Estimated by a model fitted to DFT

HfZrO4 [Pc], 1NN complex of a vacancy left by a missing O atom with one Ca atom in place of a host Zr atom, an ordered alloy by estimated HSE06 -> fixed-charge binding energy for Ca_Zr(0) + v_O(+2) → Ca_Zr–v_O(+2) 0.91 eV
corundum (Al2O3), Cr at an interstitial site in the first coordination shell of the C_O substitutional defect by ML-predicted HSE06 -> binding energy for E_F pinned at the valence band's top -4.35 eV
InGaZnO4 [P2/m], Al_Ga-As_O pair, an ordered alloy by surrogate HSE06 -> E_B (neutral) -0.05 eV
litharge-type SnO, Sc-on-Sn substitution directly beside In substituting for Sn by ML-predicted HSE06 -> pair binding energy (In_Sn(-1) + Sc_Sn(+1) → In_Sn–Sc_Sn(0)) 0.26 eV
silicon, complex formed by N at a substitutional site and an interstitial vanadium atom by ML-HSE06 -> pair binding energy for N_Si (q = 0) + vanadiumᵢ (q = +1) ⇌ (N_Si–vanadiumᵢ) (q = +1) (positive = bound) 1.89 eV
quartz-type GeO2, Hf-on-Ge substitution directly beside the Cu interstitial by estimated HSE06 -> defect-pair binding energy for Hf_Ge(0) + Cu_i(-1) → Hf_Ge–Cu_i(-1) 0.62 eV
rutile SnO2, Mn at an interstitial site paired with a single Br atom replacing O at nearest-neighbour distance by ML-HSE06 -> neutral complex dissociation energy 0.11 eV
2H-MoS2, Te_S-V_Mo complex by surrogate HSE06 -> equilibrium binding energy at the valence band's top 1.31 eV
fluorite CeO2, complex of scandium replacing a cerium atom and a scandium atom occupying a cerium site by surrogate HSE06 -> fixed-charge binding energy (q = -2) 0.14 eV
orthorhombic Si2N2O, S_N-V_O complex by estimated HSE06 -> complex binding energy, S_N(+1) + v_O(0) → S_N–v_O(+1) 0.34 eV
bixbyite In2O3 [Ia-3], Fe interstitial as a nearest neighbour of the Ni_i defect by surrogate HSE06 -> binding energy when E_F lies at mid-gap -1.18 eV
germanium, Zn occupying one Ge site directly beside an extra C atom between lattice sites by estimated HSE06 -> binding energy associated with Zn_Ge(-2) + C_i(+1) + h⁺ → Zn_Ge–C_i(0) 1.38 eV